Calculated results with some random noise added

| formula | symmetry | case | theory | remark | result |
|---|---|---|---|---|---|
| bixbyite In2O3 | Ia-3 | Al–Hf complex (Al_In–Hf_In) | approximate HSE06 hybrid DFT | - | pair binding energy (positive = bound) for Al_In (q = 0) + Hf_In (q = +1) -> (Al_In–Hf_In) (q = +1) 0.02 eV |
| AlN | - | Y–vacancy complex (Y_Al–V_N) | approximate HSE06 hybrid DFT | - | pair binding energy (positive = bound) for neutral pair from neutral constituents 1.2 eV |
| GaN | - | Be–F complex (Be_Ga–F_i) | approximate HSE06 hybrid DFT | Be_Ga–F_i can rearrange into a lower defect; F_i can rearrange into a lower defect | pair binding energy (positive = bound) for Be_Ga (q = -1) + F_i (q = 0) -> (Be_Ga–F_i) (q = -1) 0.93 eV |
| MgO | Fm-3m | Ga on Mg's site next to interstitial H | approximate HSE06 hybrid DFT | - | pair binding energy (positive = bound) for Fermi energy at the valence band edge -0.47 eV |
| 4H-SiC | P6_3mc | Ge replacing Si neighboring vanadium replacing Si | approximate HSE06 hybrid DFT | - | pair binding energy (positive = bound) for neutral pair from neutral constituents -0.36 eV |
| alpha-Al2O3 | - | F–vacancy complex (F_O–V_O) | approximate HSE06 hybrid DFT | - | pair binding energy (positive = bound) for F_O (q = -1) + V_O (q = 0) -> (F_O–V_O) (q = -1) 1.26 eV |
| Ge | - | As–Si complex (As_Ge–Si_Ge) | approximate HSE06 hybrid DFT | - | pair binding energy (positive = bound) for As_Ge (q = +1) + Si_Ge (q = 0) -> (As_Ge–Si_Ge) (q = +1) 0.04 eV |
| monoclinic HfO2 | P21/c | Sc on Hf's site next to Zr on Hf's site | approximate HSE06 hybrid DFT | - | pair binding energy (positive = bound) for Sc_Hf (q = 0) + Zr_Hf (q = 0) -> (Sc_Hf–Zr_Hf) (q = 0) -0.01 eV |
| Si | - | In–Sn complex (In_Si–Sn_Si) | approximate HSE06 hybrid DFT | - | pair binding energy (positive = bound) for neutral pair from neutral constituents 0.03 eV |
| monoclinic ZrO2 | - | Ga–Nb complex (Ga_Zr–Nb_Zr) | approximate HSE06 hybrid DFT | the host may rearrange around Ga_Zr–Nb_Zr(+2); the host may rearrange around Ga_Zr(+1) | pair binding energy (positive = bound) for Ga_Zr (q = +1) + Nb_Zr (q = +1) -> (Ga_Zr–Nb_Zr) (q = +2) 0.02 eV |
| anatase TiO2 | - | Mg–Mg complex (Mg_Ti–Mg_Ti) | approximate HSE06 hybrid DFT | the host may rearrange around Mg_Ti–Mg_Ti(-1) | pair binding energy (positive = bound) for Mg_Ti (q = -1) + Mg_Ti (q = 0) -> (Mg_Ti–Mg_Ti) (q = -1) 1.23 eV |
| ZrHfO4 | Pc | H–O complex (H_i–O_i), ordered alloy structure | approximate HSE06 hybrid DFT | - | pair binding energy (positive = bound) for H_i (q = +1) + O_i (q = -2) -> (H_i–O_i) (q = -1) 0.54 eV |